All values below are estimates from a machine-learned model of what the named method would give, not calculations or measurements. Some random noise has been added.

Within ML-predicted HSE06, the binding energy E_b (neutral pair from neutral constituents, energy cost of separating the pair) for a pair made of a S interstitial defect and vanadium replacing Al in corundum (alumina) comes to 4.9 eV.
We consider a pair made of arsenic incorporated on the magnesium sublattice and tin incorporated on the magnesium sublattice (As_Mg–Sn_Mg) in B1 MgO, for which the ML-predicted HSE06 association energy for neutral defects (energy released on pairing) is about 1.7 eV.
Q: What is the ML-predicted HSE06 pair binding energy (neutral defects, energy released on pairing) for the cerium vacancy next to titanium substituting for cerium (V_{Ce}–Ti_{Ce}) in fluorite ceria? A: 2.1 eV.
Q: What is the ML-predicted HSE06 association energy for neutral defects (isolated defects minus complex) for the (O_C + Pd_C) complex in C (Fd3̄m, No. 227)? A: about 6.1 eV.
We consider the Cu_Ga-Crᵢ associate in gallium monoarsenide, for which the ML-predicted HSE06 binding energy (positive if they attract) (between neutral defects) is 1.91 eV.
For Mg on B's site next to interstitial H in h-BN (P63/mmc), ML-predicted HSE06 gives the binding energy (> 0 is attractive) for neutral pair from neutral constituents as about 5.4 eV.
ML-predicted HSE06 puts the binding energy (> 0 is attractive) for neutral defects for interstitial Hf next to interstitial Sc in wurtzite GaN (P63mc) at about -0.2 eV.
ML-predicted HSE06 puts the binding energy (positive if they attract) (between neutral defects) for a vacancy of Hf next to Mn on Hf's site in monoclinic HfO2 (P21/c) at about 2.36 eV.
Question: For Hf on Sn's site next to La on Sn's site in alpha-SnO (P4/nmm), what is the E_bind (neutral pair from neutral constituents, isolated defects minus complex) in ML-predicted HSE06? Answer: -0.33 eV.
For Cl on N's site next to Sb on N's site in BN (F-43m), the association energy (neutral pair from neutral constituents, energy cost of separating the pair) expected from ML-predicted HSE06 is 0.2 eV.
The ML-predicted HSE06 prediction for the complex binding energy (sum of the two neutral formation energies minus that of the neutral pair) of a defect pair in ML WSe2 with an added Zn atom on top of the layer next to the Re_W substitutional defect is about 1.7 eV.
Modelling W_{i}–H_{P} in 3C-gallium monophosphide with ML-predicted HSE06, one finds that the Eb (neutral pair from neutral constituents, > 0 is attractive) is 2.8 eV.
Method: ML-predicted HSE06; property: binding energy of the complex (neutral defects, energy released on pairing); structure: the Ru–C complex (Ruᵢ–C(O)) in anatase TiO₂; value: 4.2 eV.
The ML-predicted HSE06 data give the binding energy (positive if they attract) (between neutral defects) for a substitutional Be impurity at the Zr site neighboring a Cl interstitial in zircon (ZrSiO4) as 4.6 eV.
The ML-predicted HSE06 number for the E_bind for neutral defects (energy released on pairing) of the (v_Zn–Zr_i) defect complex in IGZO (InGaZnO4) (P2/m, ordered alloy) is 8.9 eV.
The entry for the Pt adatom immediately neighbouring Ba at a site normally held by Mo in ML MoS2 (remark: all defects neutral) records the ML-predicted HSE06 defect-defect binding energy as about 2.5 eV.
With the ML-predicted HSE06 functional, the binding energy (neutral defects, isolated defects minus complex) for a hydrogen–hydrogen defect pair (H_As–H_As) in zinc-blende AlAs works out to 0.7 eV.
According to ML-predicted HSE06, the binding energy of the complex (> 0 is attractive) for neutral defects for the C$_{\mathrm{Se}}$–Au$_{\mathrm{i}}$ pair in 2H-tungsten diselenide equals about 1.51 eV.
